| compound | symmetry | method | conduction-band effective mass [mₑ] |
|---|---|---|---|
| Rb$_{2}$GeSe$_{3}$ | P-1, #2 | ML-r2SCAN, over all directions | 1.36 |